ML-r2SCAN+rVV10 predicts that amorphous Sb15Si3Se82 (remark: a learned potential made the glass) has a mean coordination of 2.2. ML-r2SCAN+rVV10 predicts that melt-quenched amorphous NiH (atomic ratio Ni:H = 50:50, 1.827 g/cc) (remark: a learned potential made the glass; the potential biases the coordination) has a mean coordination of 7.3. ML-r2SCAN+rVV10 gives melt-quenched amorphous In–Te–Se (5 at.% In, 71 at.% Te and 24 at.% Se) (remark: a learned potential made the glass) a mean coordination of 2.4. ML-r2SCAN gives amorphous Zr70Ni30 (remark: a learned potential made the glass) a mean coordination of 12.3. ML-r2SCAN+rVV10 gives melt-quenched amorphous Co–Si–O–H (54 at.% Co, 13 at.% Si, 8 at.% O and 25 at.% H, 2.711 g/cc) (remark: a learned potential made the glass; the potential biases the coordination) a mean coordination of 7.4. ML-r2SCAN+rVV10 predicts that melt-quenched amorphous Al–Te–Se (4 at.% Al, 45 at.% Te and 51 at.% Se) (remark: a learned potential made the glass) has a mean coordination of 2.2. ML-r2SCAN+rVV10 gives amorphous Ge36Te49Se15 (remark: a learned potential made the glass) a mean coordination of 2.7. ML-r2SCAN+rVV10 gives melt-quenched amorphous Ca–Zr–Te (33 at.% Ca, 32 at.% Zr and 35 at.% Te) (remark: a learned potential made the glass) a mean coordination of 8.8.